At the ML-r2SCAN+rVV10 with HSE06 band edges level, NdPO4(010) [P2_1/c] on a Sr3As4(110) [Fdd2] substrate (remark: 4f levels left out) shows an E_v(film) - E_v(substrate) of -4.19 eV. At the ML-DFT-r2SCAN level, a (2-1-12)-oriented Pt6Cu2Zn surface in P-31m shows an electron work function of 5.32 eV. According to ML-r2SCAN+rVV10, ZrSnW3N6 in I4/mmm has a bulk elastic modulus of 192 GPa. According to ML-r2SCAN and r2SCAN+rVV10, K3BaCd5Ga3S12 in C2/m has an electronic dielectric constant of 4.66. At the ML-DFT-r2SCAN level, amorphous Si44Na30B17Al9 oxide (remark: a learned potential made the glass) shows a static relative permittivity ε_r of 5.29. According to ML-DFT-r2SCAN, LiAg2BiO4 in P4/nmm has an E_form of -0.80 eV/atom. According to ML-DFT-r2SCAN, Rh4O3N in Pm-3m has an estimated band gap of 0.00 eV. According to ML-DFT-r2SCAN, HMnP in P4/nmm has a conduction-band effective mass of 0.92 mₑ.